Estimates for ideal, clean interfaces

ML-estimated r2SCAN+rVV10 predicts that perovskite NdRhO<sub>3</sub>(100) with a cubic Laves phase NdPt<sub>2</sub>(110) overlayer (remark: this method failed a lab check: work of separation) has a work of separation of 3.45 J/m^2.
ML-estimated r2SCAN+rVV10 predicts that hexagonal Ti<sub>2</sub>InN(0001) with a tetragonal TiGa<sub>3</sub>(001) overlayer has a work of separation of 4.31 J/m^2.
ML-estimated r2SCAN+rVV10 predicts that Fm-3m BaO(100) on I4/mmm Ba2SnO4(001) has a work of separation of 0.46 J/m^2.
ML-estimated r2SCAN+rVV10 gives Cmcm YSi(010) on P63/mmc VP(10-10) a work of separation of 2 J/m^2.
ML-estimated r2SCAN+rVV10 predicts that orthorhombic Ge<sub>2</sub>ON<sub>2</sub>(110) with a hexagonal K<sub>3</sub>P(0001) overlayer has a work of separation of 1.58 J/m^2.
ML-estimated r2SCAN+rVV10 predicts that P6/mmm AlB2(0001) on Fm-3m Ag(111) has a work of separation of 2.3 J/m^2.
ML-estimated r2SCAN+rVV10 gives tetragonal Pr<sub>2</sub>O<sub>2</sub>Te(103) with an orthorhombic BaAg<sub>2</sub>(011) overlayer (remark: this method failed a lab check: work of separation) a work of separation of 0.75 J/m^2.
ML-estimated r2SCAN+rVV10 predicts that bcc Na(110) with a pyrite-type PdAs<sub>2</sub>(100) overlayer has a work of separation of 1.45 J/m^2.
ML-estimated r2SCAN+rVV10 gives Fm-3m Pt(100) on Pm-3m ZrRu(111) a work of separation of 4.87 J/m^2.
ML-estimated r2SCAN+rVV10 predicts that a film of Ta(110) on MgB<sub>2</sub>(10−11) (remark: this method has passed no lab check, and failed one on pairs that react) has a work of separation of 4.11 J/m^2.
ML-estimated r2SCAN+rVV10 gives Au(111) on RuSi(110) (caesium chloride structure) (remark: this method has passed no lab check, and failed one on pairs that react) a work of separation of 2.43 J/m^2.
ML-estimated r2SCAN+rVV10 predicts that I4/mmm TiAl3(001) on Fddd TiSi2(111) has a work of separation of 3.02 J/m^2.
ML-estimated r2SCAN+rVV10 predicts that P-6m2 WC(10-10) on I-42d CuAlTe2(110) (remark: this method failed a lab check: work of separation) has a work of separation of 1.4 J/m^2.
ML-estimated r2SCAN+rVV10 gives TaN(10-11) [P-6m2] with an orthorhombic BaAg<sub>2</sub>(011) overlayer a work of separation of 1.81 J/m^2.
ML-estimated r2SCAN+rVV10 gives tetragonal TiAl(110) with a tetragonal WSi<sub>2</sub>(001) overlayer a work of separation of 3.55 J/m^2.
ML-estimated r2SCAN+rVV10 gives CrB-type NiB(110) with a face-centered cubic Ni(111) overlayer a work of separation of 3.49 J/m^2.
ML-estimated r2SCAN+rVV10 predicts that cubic SrO(100) with an orthorhombic Ti<sub>9</sub>Se<sub>2</sub>(100) overlayer (remark: this method failed a lab check: work of separation) has a work of separation of 1.31 J/m^2.
ML-estimated r2SCAN+rVV10 gives B2 TiTc(111) with a hexagonal AuSn(0001) overlayer a work of separation of 4.37 J/m^2.
ML-estimated r2SCAN+rVV10 gives C2/m Sc2Si2O7(110) on I41/amd HfSiO4(101) a work of separation of 1.22 J/m^2.
ML-estimated r2SCAN+rVV10 gives hexagonal Ni<sub>3</sub>N(0001) with a cubic ScPd<sub>3</sub>(110) overlayer a work of separation of 3.5 J/m^2.
ML-estimated r2SCAN+rVV10 gives α-CdP<sub>2</sub>(110) with a TiO<sub>2</sub>(112) [I4<sub>1</sub>/amd] overlayer a work of separation of 0.45 J/m^2.
ML-estimated r2SCAN+rVV10 gives orthorhombic BeSiN<sub>2</sub>(100) with a zircon-type ZrSiO<sub>4</sub>(110) overlayer a work of separation of 1.06 J/m^2.
ML-estimated r2SCAN+rVV10 gives cubic Si(100) with a rhombohedral Ti<sub>8</sub>C<sub>5</sub>(01-12) overlayer (remark: this method failed a lab check: work of separation) a work of separation of 2.58 J/m^2.
ML-estimated r2SCAN+rVV10 gives B1 KI(100) with a γ′-Cu<sub>3</sub>Al(001) overlayer (remark: this method failed a lab check: work of separation) a work of separation of 0.45 J/m^2.